V3B4(112) [Immm]/ZnGeO3(0001) [R-3] contact, coincidence cell 2 by ML-r2SCAN+rVV10 with HSE06 band edges (remark: this method failed a lab check) → n-type Schottky barrier height 0.8 eV
HoTe(100) [Fm-3m]/RuP2(010) [Pnnm] contact by ML-r2SCAN+rVV10 with HSE06 band edges (remark: this method failed a lab check; 4f levels left out) → n-type Schottky barrier height 0.0 eV